Estimates, from a fitted model

Columns: ML-estimated bulk modulus K [GPa]; ML-estimated modulus of rigidity [GPa]; ML-estimated melting temperature [kelvins]; ML-estimated elastic modulus E [GPa]
TlPrSe₂O₈ | 59, 24.3, 1098, 62
cesium iron selenide (Cs₃FeSe₃) | 15.3, 7.1, 968, 18.9
sodium gallium selenide (NaGaSe₂) | 30.9, 14.1, 1042, 36.8
FeCr1.7Rh0.3O4 | 185, 65, 2081, 171
Ta₉As₇O | 176, 80, 2149, 210
ZrTaFe | 161, 60, 1871, 165
CeSiS₄ | 52, 23.7, 1539, 63
Sb₀.₉₄Bi₀.₀₆Br₃ | 10.9, 6.2, 428, 15.9
Ca(BrO3)2 | 30.0, 17.4, 726, 44.0
yttrium iron antimonide (YFe₄Sb₁₂) | 92, 57, 1187, 137
InGe₂HO₆ | 84, 43.9, 1351, 115
Y-Zr compound Y₀.₈₇Zr₀.₁₃ | 43.8, 25.0, 1603, 63
LaCaO3 | 106, 52, 2173, 132
LuCdPd4 | 142, 51, 1624, 144
Sr2Ho(CuO2)4 | 117, 49.8, 1605, 130
Cd2TeO3F2 | 62, 23.9, 1136, 64
Cd3EuP3 | 59, 32.1, 1246, 81
Al-Sc-Y compound Al₃Sc₀.₇Y₀.₃ | 85, 63, 1620, 151
cobalt aluminum oxide (Co₁.₆₈Al₁.₃₂O₄) | 211, 92, 2103, 241
scandium gallium oxide (ScGaO₃) | 197, 88, 2205, 237
cesium lanthanum selenide (CsLaSe₂) | 33.6, 18.6, 1608, 48.0
Ba-Al-Ni compound BaAl₉Ni₂ (P6/mmm) | 79, 49.7, 1374, 125
YMoFe | 117, 41.3, 1506, 113
Ca₃Te₂Ru₃O₁₃ | 80, 37.4, 1394, 98
nickel boride (Ni₄B₅) | 243, 113, 1562, 296
Fe-In-Ni compound FeInNi | 114, 44.0, 1207, 120
BeGeCl₆ | 10.4, 6.4, 349, 16.3
V₀.₉₇P₀.₂₅Sb₁.₇₅ | 98, 52, 1270, 130
Pt₅S₄N | 154, 44.6, 1472, 116
Sr4Co3Ge3O15 | 121, 58, 1677, 147
VKAsS₅ | 17.9, 9.9, 806, 25.2
Ba₀.₉₂Ni₄Sb₄.₂₅Sn₇.₇₅ | 83, 41.8, 1060, 107